ML-DFT (r2SCAN) gives YSiInGa4 (P4/mmm) a single-crystal elastic constant C33 of 105 GPa. ML-DFT (r2SCAN) predicts that Mn5Mo4Pd (P4/mmm) has a single-crystal elastic constant C33 of 246 GPa. ML-DFT (r2SCAN) predicts that CoGa3P4 (Cm) has a single-crystal elastic constant C33 of 189 GPa. ML-r²SCAN+U and HSE06 predicts that BaMg₃Mn₂O₈ (P4mm) has a single-crystal elastic constant C33 of 190 GPa. ML-r²SCAN+rVV10 and r²SCAN gives CsGeSbS₄ (P2₁) a single-crystal elastic constant C33 of 28 GPa. ML-DFT (r2SCAN) predicts that Mg₂Al₃Zn₄ (C2/m) has a single-crystal elastic constant C33 of 107 GPa. ML-DFT (r2SCAN) gives BaNi₅ (P6/mmm) a single-crystal elastic constant C33 of 213 GPa. ML-r²SCAN+rVV10 and r²SCAN gives Ga2AlAs3 (I-4m2) a single-crystal elastic constant C33 of 118 GPa. ML-DFT (r2SCAN) predicts that Ba2CeHfIn4Pd4 (P3m1) has a single-crystal elastic constant C33 of 68 GPa. ML-DFT (r2SCAN) gives ScYPd₆ (P4/mmm) a single-crystal elastic constant C33 of 192 GPa. ML-r²SCAN+rVV10 predicts that chlorotrifluoromethane (CClF₃) (Cmc2₁) has a single-crystal elastic constant C33 of 15 GPa. ML-DFT (r2SCAN) predicts that Hf₁₅CdSi₁₆ (P1) has a single-crystal elastic constant C33 of 266 GPa.